Approximate values: calculated results with some random noise added.

With approximate HSE06, the binding energy (positive if they attract) (Fermi level at mid-gap) for substitutional Zn on the Al site complexed with substitutional Ga on the Al site in α-Al2O3 (R-3c) is about 0.04 eV.
Evaluating the valence offset (film less substrate) for the tetragonal Ba2PbO4(110)/cubic AlP(110) heterojunction with approximate r²SCAN+rVV10 with HSE06 band edges gives -1.42 eV.
This section concerns substitutional Ta on the Hf site complexed with substitutional C on the O site in polar orthorhombic HfO2 (Pca21) (remark: some electrons of C_O–Ta_Hf(-7) may be the host's own; C_O–Ta_Hf(-7) may not be converged), whose metastable transition level below conduction band (-6/-7) in approximate HSE06 is about -0.11 eV.
For interstitial H at the Ge/Si(001) interface (1.69×10¹⁴ per cm²), the segregation energy (from the interior of Ge) at the approximate HSE06 level of theory is -0.2 eV.
At the approximate r²SCAN (Ansatz, unrelaxed, k points: 2, spin orbit: False) level, the segregation energy from the bulk for the Sn-for-Si substitution in layer 1 of a-Ti0.50Si0.50/Si interface sample 10 (site 2, NN: 2 Ti + 2 Si) is about -1.1 eV.
For substitutional Ti on the Hf site complexed with substitutional C on the O site in HfZrO4 (Pc, an ordered alloy), we find the approximate HSE06 binding energy (positive if they attract) (between neutral defects) to be 1.15 eV.
If approximate r²SCAN+rVV10 with HSE06 band edges is used for Bi2Te2Se on WS2 (remark: this method failed a lab check: barrier for holes), the resulting hole barrier from the lower sheet into the upper is -0.32 eV.
For substitutional Ge on the Si site complexed with substitutional As on the Si site in quartz (SiO2) (P3221), approximate HSE06 gives the binding energy (positive if they attract) (between neutral defects) as 0.08 eV.
The approximate HSE06 segregation energy (from the interior of Ge) for interstitial H at the Ge/Si(110) interface (1.59×10¹⁴ per cm²) is about 0.01 eV.
The transition level above valence band (+1/0) obtained with approximate PBE0 for the Al vacancy complexed with substitutional N on the O site in α-Al2O3 (R-3c) (remark: N_O–v_Al(+1) can rearrange into a lower defect; N_O–v_Al can rearrange into a lower defect) is about 3.07 eV.
We consider Ba3Au on amorphous HfO2 (remark: a learned potential made the glass), for which the approximate r²SCAN unrelaxed work of separation is about 2.44 J/m².
Approximate r²SCAN | Ta-vacancy-assisted migration of Ta-site Nb in Ta (Im-3m, bcc) | vacancy formation energy | 3.42 eV
Q: What is the approximate HSE06 binding energy (positive if they attract) (between neutral defects) for the H interstitial complexed with substitutional Au in Si? A: 1.5 eV.
